{"formula": "O4 Sn1 Ti1", "sg": "I41md", "case": "neutral titanium vacancy (VTi), Ti-rich chemical potentials", "xc": "ML-r²SCAN", "defect formation energy [eV]": 15.16}
{"formula": "Be1 In4 La4 O16 Zn3", "sg": "Pmc21", "case": "neutral zinc vacancy (VZn), Zn-rich chemical potentials", "xc": "ML-r²SCAN", "defect formation energy [eV]": 5.10}
{"formula": "Ge2 O8 Sr2 Ti1", "sg": "P4bm", "case": "neutral oxygen vacancy (VO), O-rich chemical potentials", "xc": "ML-r²SCAN", "defect formation energy [eV]": 3.17}
{"formula": "Be1 C1 N2", "sg": "R-3m", "case": "neutral beryllium vacancy (VBe), Be-rich chemical potentials", "xc": "ML-r²SCAN", "defect formation energy [eV]": 4.26}
{"formula": "body-centered cubic Ge", "sg": "Im-3m", "case": "neutral vacancy (VGe), Ge-rich chemical potentials", "xc": "ML-r²SCAN", "defect formation energy [eV]": 1.21}
{"formula": "HfTa2W3N3", "sg": "Pmmn", "case": "neutral N vacancy, N-rich", "xc": "ML-r²SCAN", "defect formation energy [eV]": 2.58}
{"formula": "Dy2PdGeO6", "sg": "P-1", "case": "neutral Pd vacancy, Pd-rich", "xc": "ML-r²SCAN", "defect formation energy [eV]": 2.08}
{"formula": "Al6CoSb7Os7Rh7", "sg": "Cmce", "case": "neutral Os vacancy, Os-rich", "xc": "ML-r²SCAN+rVV10", "defect formation energy [eV]": -0.06}